These calculated values have been blurred a little, so none is exact

approximate r2SCAN gives vacancy-assisted diffusion of substitutional F on O sites in hexagonal La2O3 (singly positive) (remark: At the highest saddle the closed shell isn't the lowest electronic state; In r2SCAN a state with 2 unpaired electrons is lower at the lowest form or the saddle, and no path was calculated in it) a barrier to migration along the (0 0 1) plane of 2.22 eV.

approximate r2SCAN predicts that Zn(i) diffusion in hexagonal BN (net charge 0) has a barrier to migration along the (0 0 1) plane of 0.01 eV.

approximate HSE06 predicts that vacancy-assisted diffusion of substitutional Na on Zn sites in zinc-blende ZnTe (triply negative) (remark: The guest and the vacancy have formal charges of one sign, so they may repel, and be kept together only by the definition; In r2SCAN a form with the empty site further from the guest, or the host further rearranged, lies up to 0.2 eV below the lowest compact form) has a barrier to long-range migration in three dimensions of 0.9 eV.

approximate r2SCAN gives Sn migration by the interstitial mechanism in C (space group Fd-3m) (diamond-cubic, charge 0, unpaired electrons: 2) (remark: If the spin changes on the way, to 0 unpaired electrons, the barrier in r2SCAN could be as low as 5.76 eV; If the spin changes on the way, to 0 unpaired electrons, the barrier in HSE06 could be as low as 5.79 eV; In r2SCAN, in the smaller cell, this record's own spin lies at only 5.92 eV at the highest saddle of the path with 0 unpaired electrons) a barrier to long-range migration in three dimensions of 6.73 eV.